Surrogate-model predictions for known or invented materials.

Within ML-r2SCAN meta-GGA, La4MnSe7 (C2/c, No. 15) is found to have an ion-clamped dielectric constant (r²SCAN) of 7.6.